Sc3Al2 in R-3m, (01-15) surface by ML-r2SCAN meta-GGA → surface energy 1.32 J/m2
half-Heusler NbFeSb(100) on a tetragonal Ni₂B(101) substrate by ML-r2SCAN+rVV10 (remark: this method failed a lab check) → work per unit area to separate the interface into two free surfaces 3.93 J/m2
tetragonal ZnSnAs₂(110) on top of antifluorite Na₂O(110) by ML-r2SCAN+rVV10 with HSE06 band edges → valence band step from Na₂O to ZnSnAs₂ 2.69 eV
junction between Ge₀.₂₈₁₂₅Si₀.₇₁₈₇₅ and Ge₀.₅₆₂₅Si₀.₄₃₇₅, pseudomorphic on Ge₀.₉Sn₀.₁(001) by ML-HSE06 with spin–orbit coupling (remark: this method failed a lab check) → conduction band step from Si₀.₇₁₈₇₅Ge₀.₂₈₁₂₅ to Si₀.₄₃₇₅Ge₀.₅₆₂₅ 0.24 eV
ordered CsRbTe₀.₂₅Se₀.₇₅ in P1̄ by ML-r2SCAN+rVV10 → average lattice thermal conductivity κL at 300 K without isotope scattering (Boltzmann transport equation, r2SCAN) 0.40 W/mK
K₂UO₄ in I4/mmm, Nb on the U site (Nb_U) by ML-DD-RSH-CAM (remark: further charges may be stable) → (−/0) acceptor level above the valence band 3.03 eV
W₄SnSb₂(110) surface in I4/mcm by ML-r2SCAN meta-GGA → workfunction 4.59 eV
amorphous Si0.8Sc0.2O2.1 on Ga2AsP by ML-r2SCAN with hybrid band edges (remark: a learned potential made the glass; this method failed a lab check) → ΔEc (Si₀.₈Sc₀.₂O₂.₁ relative to Ga₂AsP) 3.20 eV
BaFe₂P₂(116) surface in I4/mmm by ML-r2SCAN meta-GGA → workfunction 3.09 eV
VWO₄(100) surface in P2/c by ML-r2SCAN meta-GGA → surface energy 1.29 J/m2
amorphous Si₀.₅₅Sr₀.₃₇Zn₀.₀₈O₁.₅₅ by ML-r2SCAN+rVV10 (remark: a learned potential made the glass) → ΔEf -3.07 eV per atom
Sr₇Ga₃N₂(010) surface in Cmmm by ML-r2SCAN+rVV10 → surface energy 0.65 J/m2
C14H19NO3S in P-1 by ML-r2SCAN+rVV10 → average electron effective mass 7.8 m_e
amorphous Al73B14Fe13 oxide by ML-r2SCAN+rVV10 (remark: a learned potential made the glass) → gravimetric density 3.27 g/cm^3
Cu(111) on ZrO2(001) (tetragonal zirconia structure) by ML-r2SCAN+rVV10 (remark: this method failed a lab check) → reversible work per unit area to separate the interface into two free surfaces 0.88 J/m2
Ca6Rh13Al4 in Im-3m by ML-r2SCAN meta-GGA (remark: without LO-TO splitting) → highest-frequency Γ mode without LO–TO splitting 347 1/cm